The ML-estimated electrical resistivity of LuSPt at room temperature is 130 μΩ·cm.